Compound; Symmetry; Functional; Result
HoCuBaTeSe2; Cmcm; ML-r2SCAN+rVV10 and r2SCAN; hole polaron mass 0.64 m_e
LiSc16Ga14Cu8; Imma; ML-r2SCAN; interband ε2 (2 eV) 21.2
In4Ag2Hg5; Pbam; ML-r2SCAN; highest plasma frequency 6.39 eV
TaSb3O8; P1; ML-HSE06; reflectance below the gap 0.138